{"formula": "Os(0001) contact to single-layer Bi2Se3", "xc": "ML-r2SCAN+rVV10 with HSE06 band edges", "remark": "this method failed a lab check", "electron barrier [eV]": -0.65}
{"formula": "Si32Ge8S52Te8 glass", "xc": "ML-r2SCAN with HSE06's shift", "remark": "a learned potential made the glass; this method failed a lab check", "estimated Tauc gap [eV]": 2.14}
{"formula": "RbK2PtO2", "sg": "Pnnm", "xc": "ML-r2SCAN meta-GGA", "hole mass [m_e]": 14.1}
{"formula": "Pb(111)/WSi2(001)", "xc": "ML-r2SCAN+rVV10", "remark": "this method failed a lab check", "work of separation [J/m²]": 1.46}
{"formula": "junction between PbTiO3 and KxNa1−xTaO3 (x = 0.5), coherently strained to (001)-oriented SrTiO3", "xc": "an ML model of a dielectric-dependent hybrid+SOC", "remark": "this method failed a lab check", "hole barrier from the first layer into the second [eV]": 1.36}
{"formula": "largely disordered CdZr/a-ZrO2 stack", "xc": "ML-r2SCAN meta-GGA", "remark": "a learned potential made the glass; this method failed a lab check", "effective work function [eV]": 3.60}
{"formula": "Zn(0001)/LaInO3(100)", "xc": "ML-r2SCAN+rVV10 with HSE06 band edges", "electron barrier [eV]": 1.27}
{"formula": "InN/GaSb on ZnTe(001)", "xc": "ML-HSE06+SOC", "remark": "this method failed a lab check", "electron barrier from the first layer into the second [eV]": 1.03}